All results below come from a machine-learned surrogate that estimates what the named method would give; none is a calculation or measurement. Some random noise has been added.

In the surrogate HSE06 description of the complex formed when the N_i defect joins a cluster of four Al substituted next to a vacancy in silicon, the incremental binding energy (separate cluster and interstitial minus the combined complex, all neutral) is 5.14 eV.
Estimated relaxed work of adhesion for the Rh(111)/MnP-type PtSi(011) interface with 11.6 atoms/nm² of Ti (remark: this method has passed no lab check, and failed one on pairs that react) (surrogate r2SCAN+rVV10): 4.5 J/m².
The surrogate r2SCAN value of the segregation energy (negative when the best interface site is more stable than a site inside the semiconductor) for RhBi (relaxed from COD 9008914) on Si(001) with C on the Si sublattice at the interface (remark: an idealized interface) is about 0.04 eV.
[surrogate r2SCAN+rVV10] The relaxed separation work (lower of the values for leaving the impurity on the film or on the substrate) for TiN(001) on rhombohedral perovskite-type LaAlO3(11-20) with 9.9 atoms/nm² of N where the two meet (remark: this method failed a lab check: a work of adhesion's change between two substrates) is about 0.4 J/m2.
The surrogate HSE06 functional places the pair dissociation energy (energy needed to split the neutral pair into isolated neutral defects) for BeO with substitutional Cu on the Be site sitting right next to a vacancy left by a missing O atom at 5.5 eV.
We consider crystalline InGaZnO4, with Ga and Zn ordered in rows containing the Bi-on-Ga substitution and a single F atom replacing O as nearest neighbours, for which the surrogate HSE06 defect binding energy (pair and separate parts all uncharged, positive means bound) is 1.06 eV.
Estimated pair stabilization energy (energy saved by combining two neutral defects into a neutral complex) for the Zr_i defect directly beside the Ag_Si substitutional defect in SiGe (F-43m) (surrogate HSE06): 2.6 eV.
The defect binding energy (pair and separate parts all uncharged, positive means bound) obtained with surrogate HSE06 for vanadium occupying one Ge site and one Ba atom in place of a host Ge atom side by side in Ge (Fd-3m) is 2.78 eV.
